{"formula": "TaO", "sg": "Pm-3m, no. 221", "xc": "ML-r²SCAN", "F_vib(100 K) [meV atom⁻¹]": 54.7}
{"formula": "V4ZnN3", "sg": "P63/mmc, no. 194", "xc": "ML-r²SCAN", "DOS at the Fermi level [per eV per atom]": 0.463}